Estimated by a model fitted to DFT

When YB-terminated YB2(11−21) covered by Re(0001) is calculated with ML-r2SCAN+rVV10 (remark: this method has passed no lab check, and failed one on pairs that react), the work of separation is 4.28 J/m².

When Pm-3m LiTl(110) on top of Pm-3m HfIr3(111) is calculated with ML-r2SCAN+rVV10, the work of separation is 2.77 J/m².

We ran ML-r2SCAN+rVV10 on Fm-3m TiN(100) on top of Pnma TlF3(010) (remark: this method failed a lab check: work of separation) and found that its work of separation is 4.06 J/m².

We ran ML-r2SCAN+rVV10 on P6_3/mcm Y5Ge3(10-10) on top of I-42d CuInTe2(110) (remark: this method failed a lab check: work of separation) and found that its work of separation is 1.87 J/m².

We ran ML-r2SCAN+rVV10 on R-3m MoB2(10-14) on Pnma SrCO3(001) (remark: this method failed a lab check: work of separation) and found that its work of separation is 0.89 J/m².

We ran ML-r2SCAN+rVV10 on P2_1/c MoO2(100) on top of P4/mmm TiAl(101) and found that its work of separation is 3.16 J/m².

We ran ML-r2SCAN+rVV10 on Fm-3m YB12(110) on top of P-4m2 AlInAs2(100) [zincblende (110)] (remark: this method failed a lab check: work of separation) and found that its work of separation is 1.92 J/m².

We ran ML-r2SCAN+rVV10 on Pm-3m ScPd3(100) on top of Fm-3m Ni(111) and found that its work of separation is 3.94 J/m².

We ran ML-r2SCAN+rVV10 on P4/mmm NbIr(100) on top of Pbam Y4C5(100) and found that its work of separation is 2.99 J/m².

When P6_3/mmc Re(10-11) on top of I4_1/amd SrCu2O2(100) is calculated with ML-r2SCAN+rVV10 (remark: this method failed a lab check: work of separation), the work of separation is 2.2 J/m².

When P6_3/mmc Ta4AlC3(0001) on top of Fd-3m LaRh2(111) is calculated with ML-r2SCAN+rVV10, the work of separation is 3.3 J/m².

We ran ML-r2SCAN+rVV10 on Ir(001) on YB-ended YB2(11−21) (aluminium diboride structure) (remark: this method has passed no lab check, and failed one on pairs that react) and found that its work of separation is 5.07 J/m².

We ran ML-r2SCAN+rVV10 on P4_2/mnm IrO2(100) on top of Pm-3m Ti3AlN(100) and found that its work of separation is 4.73 J/m².

When Pm-3m NbIr3(111) on top of P2_12_12_1 BaSiO3(001) is calculated with ML-r2SCAN+rVV10 (remark: this method failed a lab check: work of separation), the work of separation is 1.32 J/m².

We ran ML-r2SCAN+rVV10 on Fd-3m NdMg2(111) on top of Pm-3m MgAu(111) and found that its work of separation is 2.24 J/m².

When Pnma Ni2Ge(100) on top of I4/mmm In(001) is calculated with ML-r2SCAN+rVV10, the work of separation is 2.02 J/m².

We ran ML-r2SCAN+rVV10 on Cmce CoGe2(110) on top of P-42m AgIn5Se8(001) (remark: this method failed a lab check: work of separation) and found that its work of separation is 1.12 J/m².

We ran ML-r2SCAN+rVV10 on Fd-3m ZrMo2(111) on top of Fm-3m HfB12(111) and found that its work of separation is 7.63 J/m².

When P6/mmm LaCu2(0001) on top of Pnnm Pd2B(101) is calculated with ML-r2SCAN+rVV10, the work of separation is 2.93 J/m².

When P6/mmm TiB2(10-12) on top of Fm-3m Pt(110) is calculated with ML-r2SCAN+rVV10, the work of separation is 5.3 J/m².

We ran ML-r2SCAN+rVV10 on B2O3(01−11) covered by Na(110) (remark: this method failed a lab check: a work of adhesion's change between two substrates) and found that its work of separation is 0.46 J/m².

We ran ML-r2SCAN+rVV10 on Pm-3n V3Ge(111) on Fm-3m CaF2(111) (remark: this method failed a lab check: work of separation) and found that its work of separation is 1.52 J/m².

When Pnma Co2Si(100) on Pm-3m BaMoO3(100) is calculated with ML-r2SCAN+rVV10, the work of separation is 3.08 J/m².

We ran ML-r2SCAN+rVV10 on I4/mmm In(110) on Pnma Co2Si(101) and found that its work of separation is 2.64 J/m².